Estimated by a model fitted to DFT

monoclinic HfO2, Y_Hf-N_i complex | ML-predicted HSE06 | reaction energy gain for Y_Hf(0) + N_i(+3) → Y_Hf–N_i(+3) 0.71 eV